Compound, Functional, Work of adhesion W_adh for rigid separation [J/m2]
monolayer WSSe (Se side down) on In(001), ML-r²SCAN+rVV10, 0.38
Rh(111)–1L PtTe₂ interface, ML-r²SCAN+rVV10, 2.02
graphite–1L WSSe (S side down) interface, ML-r²SCAN+rVV10, 0.33
IrO₂(110)–1L α-In₂Se₃ (octahedral In down) interface, ML-r²SCAN+rVV10, 0.96
CoSi₂(111)–1L GaSe interface, ML-r²SCAN+rVV10, 0.32
NbC(100)–1L Sb₂Te₃ interface, ML-r²SCAN+rVV10, 0.68
MoSi₂(110)–1L phosphorene interface, ML-r²SCAN+rVV10, 1.70
monolayer GaS on Pt(110), ML-r²SCAN+rVV10, 1.27
Cu(110)–1L α-In₂Se₃ (tetrahedral In down) interface, ML-r²SCAN+rVV10, 0.92
monolayer SnSe2 on VN(100), ML-r²SCAN+rVV10, 0.88
monolayer PtTe2 on Sb(0001), ML-r²SCAN+rVV10, 0.31
TiC(100)–1L arsenene interface, ML-r²SCAN+rVV10, 0.63
NiAl(110)–1L α-In₂Se₃ (octahedral In down) interface, ML-r²SCAN+rVV10, 2.31
Td-WTe₂–1L arsenene interface, ML-r²SCAN+rVV10, 0.26
monolayer ZrNCl on ZrSiS, ML-r²SCAN+rVV10, 0.24
monolayer PtS2 on TaS2, ML-r²SCAN+rVV10, 0.29
monolayer TiS3 on TiN(100), ML-r²SCAN+rVV10, 1.15
Ru(101̄0)–1L SnS₂ interface, ML-r²SCAN+rVV10, 7.22
Tl(101̄0)–1L arsenene interface, ML-r²SCAN+rVV10, 0.42
Sn(100)–1L GaSe interface, ML-r²SCAN+rVV10, 0.32
Ta(111)–1L arsenene interface, ML-r²SCAN+rVV10, 5.83
ZrC(100)–1L SnSe₂ interface, ML-r²SCAN+rVV10, 0.89
HfTe₂–1L PtTe₂ interface, ML-r²SCAN+rVV10, 0.25
Ti(101̄1)–1L Bi₂Se₃ interface, ML-r²SCAN+rVV10, 5.96
monolayer SnO on Al(111), ML-r²SCAN+rVV10, 0.46
Sn(101)–1L PbI₂ interface, ML-r²SCAN+rVV10, 0.22
Ta(110)–1L MoSi₂N₄ interface, ML-r²SCAN+rVV10, 0.35
monolayer arsenene on NiSi2(111), ML-r²SCAN+rVV10, 0.73
Cu(100)–1L SnS interface, ML-r²SCAN+rVV10, 1.10
graphite–1L BiOBr interface, ML-r²SCAN+rVV10, 0.26
IrTe₂–1L h-BN interface, ML-r²SCAN+rVV10, 0.25
monolayer ZrS3 on NiSi2(111), ML-r²SCAN+rVV10, 0.37